Estimates from a network trained on simulations for known or invented materials (not simulated directly).

triclinic LiErP4O12 (space group P-1, triclinic), (-111) face, from the bulk band edges; ML-HSE06 (remark: 4f levels left out); ionization potential: 9.9 eV
rhombohedral BaSr2V2O8 (space group R-3, rhombohedral), (01-15) face, from the bulk band edges; ML-HSE06; ionization potential: 7.9 eV
CaCdFeAlO5 (space group P212121), (110) surface, from the bulk band edges; ML-HSE06; ionization potential: 5.8 eV
monoclinic SnI2 (space group C2/m, monoclinic), (201) face, from the bulk band edges; ML-HSE06; ionization potential: 5.9 eV
orthorhombic RaSrMgP2 (space group Cmc21, orthorhombic), (010) face, from the bulk band edges; ML-r2SCAN+rVV10; ionization potential: 2.8 eV
cubic Ge3W3N10 (space group Fd-3m, cubic), (100) face, from the bulk band edges; ML-HSE06; ionization potential: 6.3 eV
orthorhombic K2PtS2 (space group Immm, orthorhombic), (010) face, from the bulk band edges; ML-r2SCAN; ionization potential: 5.1 eV
YPtP (space group F-43m), (100) surface, from the bulk band edges; ML-HSE06; ionization potential: 4.1 eV
trigonal Ca3Fe3TaSi2O14 (space group P321, trigonal), (10-10) face, from the bulk band edges; ML-r2SCAN; ionization potential: 7.6 eV
LaAgZn2S4 (space group P2/m), (10-1) surface, from the bulk band edges; ML-r2SCAN; ionization potential: 5.1 eV
Fe2O3 (space group Pnnm), (211) surface, from the bulk band edges; ML-HSE06; ionization potential: 7.7 eV
rhombohedral Sr4CaS5 (space group R-3m, rhombohedral), (21-31) face, from the bulk band edges; ML-r2SCAN+rVV10; ionization potential: 4.8 eV
triclinic Ga7Fe3Ni14O29 (space group P-1, triclinic), (011) face, from the bulk band edges; ML-HSE06; ionization potential: 6.4 eV
Al9GaSb4As6 (space group P2/m), (12-2) surface, from the bulk band edges; ML-HSE06; ionization potential: 5.2 eV
PbHfTi2O8 (space group C2/c), (110) surface, from the bulk band edges; ML-r2SCAN; ionization potential: 7.8 eV
YZrO2N (space group P63cm), (10-10) surface, from the bulk band edges; ML-HSE06; ionization potential: 5.3 eV